Surrogate-model predictions

| compound | space group | case | theory | remark | result |
|---|---|---|---|---|---|
| Ge | - | defect pair of K at an interstitial site and a substitutional Cl dopant | ML-estimated HSE06 | - | binding energy (positive if they attract) (Cl_Ge(0) + K_i(+1) → Cl_Ge–K_i(+1)) 0.79 eV |
| beta-Si3N4 | P63/m, hexagonal | defect pair of Si-site Mg and Si-site La | ML-estimated HSE06 | shallow levels aren't counted | transition level above valence band (-2/-3) 2.79 eV |
| Si2N2O | Cmc21 | Zr on Si's site next to a vacancy of Si | surrogate HSE06 | - | binding energy (positive if they attract) (Zr_Si(0) + v_Si(-1) → Zr_Si–v_Si(-1)) 2.09 eV |
| monoclinic HfO2 | P21/c | Ti on Hf's site next to W on Hf's site | ML-predicted HSE06 | shallow levels aren't counted | transition level above valence band (0/-1) 3.81 eV |